Surrogate-model predictions

Crystal, System, Method, Remark, Result
polar orthorhombic HfO2, substitutional S on the O site next to Ta at a site normally held by Hf, ML-estimated HSE06, -, fixed-charge binding energy for S_O(0) + Ta_Hf(+1) → S_O–Ta_Hf(+1) 0.37 eV
α-Al2O3, Ga_Al-Co_i pair, ML-predicted HSE06, -, pair binding energy at total charge +2 0.06 eV
4H-SiC, Ni on Si's site next to a vacancy of C, ML-predicted HSE06, shallow levels aren't counted, transition level above valence band (+1/0) 1.1 eV
wurtzite GaN, nearest-neighbor pair of a fluorine interstitial and substitutional carbon on the nitrogen sublattice, surrogate HSE06, shallow levels aren't counted, 0/-1 ionization level above the VBM 1.82 eV